TlCuMoSe4S3 (C2) by ML-r2SCAN meta-GGA -> electronic contribution to the dielectric constant from r2SCAN 7.85